At the ML-r2SCAN+U level, triclinic Y11V4O26 (space group P-1) shows a characteristic Debye temperature Θ of 492 K. According to ML-r2SCAN, Ba3Gd2Y3RhO12 (space group R-3c) has a characteristic Debye temperature Θ of 405 K. At the ML-r2SCAN level, Sc3Ni4In (space group P4/mmm) shows a characteristic Debye temperature Θ of 377 K. At the ML-r2SCAN level, tetragonal SrScSi6 (space group P4/mmm) shows a characteristic Debye temperature Θ of 488 K. According to ML-r2SCAN, EuNi2Hf3 (space group Cmcm) has a characteristic Debye temperature Θ of 225 K. At the ML-r2SCAN level, cubic TiInFe (space group F-43m) shows a characteristic Debye temperature Θ of 315 K. According to ML-r2SCAN, rhombohedral TaU2Si2 (space group R-3) has a characteristic Debye temperature Θ of 299 K. At the ML-r2SCAN level, monoclinic Y2Co2Sn2C (space group C2/m) shows a characteristic Debye temperature Θ of 312 K. At the ML-r2SCAN level, monoclinic Ba2Cu5Si4 (space group C2/m) shows a characteristic Debye temperature Θ of 302 K. According to ML-r2SCAN, hexagonal Sr14Yb2Cr14Ga7Ni7 (space group P63/mmc) has a characteristic Debye temperature Θ of 264 K. At the ML-r2SCAN+U level, RbFe4O8 (space group I4/m) shows a characteristic Debye temperature Θ of 453 K. At the ML-r2SCAN level, triclinic Gd3MoFe8 (space group P1) shows a characteristic Debye temperature Θ of 305 K.